Machine-learning estimates, not calculations

PdTe(0001) covered by Gd2BiO2(101) by ML-predicted r2SCAN+rVV10 -> ideal work of separation 1.48 J/m²
Al3Sc(111) on Mo2B(101) (CuAl2 structure) by ML-predicted r2SCAN+rVV10 (remark: this method has passed no lab check, and failed one on pairs that react) -> ideal work of separation 3.6 J/m²
CuAl(10-1) covered by ZrPtGe(101) by ML-predicted r2SCAN+rVV10 -> ideal work of separation 3.22 J/m²
TiAl(101) covered by Hf2Te(100) by ML-predicted r2SCAN+rVV10 -> ideal work of separation 2.32 J/m²